Rough figures, taken from calculations and perturbed at random

approximate HSE06 run on diamond cubic Si [Fd-3m], Ga on Si's site next to Sn on Si's site (remark: Ga_Si–Sn_Si(+1) may not be converged) finished: binding energy (positive if they attract) (Fermi level at the valence band's top) = 0.12 eV
approximate HSE06 run on 2H-WSe2, selenium divacancy (Vac_Se–Vac_Se) finished: binding energy (positive if they attract) (v_Se(0) + v_Se(0) → v_Se–v_Se(0)) = 0.72 eV
approximate HSE06 run on wurtzite GaN [P63mc], arsenic-magnesium pair (As_N–Mg_Ga) (remark: As_N–Mg_Ga can rearrange into a lower defect) finished: binding energy (positive if they attract) (As_N(+1) + Mg_Ga(-1) → As_N–Mg_Ga(0)) = 0.67 eV
approximate HSE06 run on wurtzite AlN [P63mc], S on N's site next to Ti on Al's site finished: binding energy (positive if they attract) (S_N(+1) + Ti_Al(-1) → S_N–Ti_Al(0)) = 1.33 eV
approximate HSE06 run on alpha-quartz SiO2 [P3221], B on Si's site next to interstitial K (remark: the host may rearrange around B_Si–K_i(-2); some electrons of B_Si–K_i(-2) may be the host's own; the host may rearrange around K_i(-1)) finished: binding energy (positive if they attract) (Fermi level at the conduction band's bottom) = -1.33 eV
approximate HSE06 run on zinc-blende ZnS, chlorine-hydrogen pair (Cl_S–H_i) finished: binding energy (positive if they attract) (between neutral defects) = 2.74 eV
approximate HSE06 run on beta-SiC, boron-vacancy pair (B_Si–Vac_Si) (remark: B_Si–v_Si can rearrange into a lower defect; v_Si can rearrange into a lower defect) finished: binding energy (positive if they attract) (B_Si(-1) + v_Si(0) → B_Si–v_Si(-1)) = 0.79 eV
approximate HSE06 run on α-Ge, boron-carbon pair (B_Ge–C_Ge) finished: binding energy (positive if they attract) (B_Ge(-1) + C_Ge(0) → B_Ge–C_Ge(-1)) = -0.64 eV
approximate HSE06 run on θ-Al2O3, silicon-hydrogen pair (Si_Al–H_i) finished: binding energy (positive if they attract) (Si_Al(+1) + H_i(-1) → Si_Al–H_i(0)) = 0.84 eV
approximate HSE06 run on zinc-blende InP, cadmium-vacancy pair (Cd_In–Vac_P) finished: binding energy (positive if they attract) (Cd_In(-1) + v_P(+3) → Cd_In–v_P(+2)) = 1.3 eV
approximate HSE06 run on cubic Sc2O3, zirconium-zirconium pair (Zr_Sc–Zr_Sc) finished: binding energy (positive if they attract) (Zr_Sc(-1) + Zr_Sc(-1) → Zr_Sc–Zr_Sc(-2)) = -0.26 eV
approximate HSE06 run on cubic Y2O3 [Ia-3], interstitial O next to interstitial O finished: binding energy (positive if they attract) (O_i(0) + O_i(0) → O_i–O_i(0)) = 0.23 eV